Estimates for ideal, clean interfaces

[ML-estimated r2SCAN+rVV10] Zr(0001) on BiOCl(001) (matlockite structure) (remark: this method failed a lab check: a work of adhesion's change between two substrates): interface separation energy = 2 J m-2